Properties predicted by machine learning for known or invented materials (not simulated directly).

With ML-r2SCAN, we obtain for Co3Ca4SiSb4 (space group Cmcm) a B/G of 1.64.